Machine-learning estimates, not calculations

Task: estimate the surrogate r²SCAN+rVV10 result for Dy(0001) [P6₃/mmc]/ZrO₂(101) [P4₂/nmc] (remark: this method failed a lab check: work of separation).
Answer: work of separation 2.2 J/m²

Q: What does surrogate r²SCAN+rVV10 give for Fm-3m TiN(100) on Fm-3m SrF2(111) (remark: this method failed a lab check: work of separation)?
A: The work of separation is 0.53 J/m².

Task: estimate the surrogate r²SCAN+rVV10 result for TaN(101̄0) [P6̄m2]/BaSe(100) [Fm3̄m] (remark: this method failed a lab check: work of separation).
Answer: work of separation 0.67 J/m²

Task: estimate the surrogate r²SCAN+rVV10 result for CoSi₂(111) [Fm3̄m]/ScB₂(101̄1) [P6/mmm].
Answer: work of separation 2.89 J/m²

Task: estimate the surrogate r²SCAN+rVV10 result for R-3m KBiS2(10-14) on Fm-3m ZrO2(111).
Answer: work of separation 0.49 J/m²

Task: estimate the surrogate r²SCAN+rVV10 result for Au(001) on Re-ended ReB2(0001) (rhenium diboride structure) (remark: this method has passed no lab check, and failed one on pairs that react).
Answer: work of separation 3.59 J/m²

Task: estimate the surrogate r²SCAN+rVV10 result for Fe₂B(001) [I4/mcm]/SrO₂(001) [I4/mmm] (remark: this method failed a lab check: work of separation).
Answer: work of separation 4.28 J/m²

Task: estimate the surrogate r²SCAN+rVV10 result for Fm-3m Au(111) on I4/mmm Dy2O2Te(103) (remark: this method failed a lab check: work of separation).
Answer: work of separation 1 J/m²

Q: What does surrogate r²SCAN+rVV10 give for P63/mmc NbSe2(0001) on Pm-3m RbMnF3(100) (remark: this method failed a lab check: work of separation)?
A: The work of separation is 0.39 J/m².

Task: estimate the surrogate r²SCAN+rVV10 result for RuB₂(100) [Pmmn]/PtSi(101) [Pnma].
Answer: work of separation 3.15 J/m²

Task: estimate the surrogate r²SCAN+rVV10 result for RbYS₂(0001) [R3̄m]/Mg₃Sb₂(0001) [P3̄m1].
Answer: work of separation 0.67 J/m²

Task: estimate the surrogate r²SCAN+rVV10 result for PdGa(100) [P2₁3]/LaPd₃(100) [Pm3̄m].
Answer: work of separation 2.87 J/m²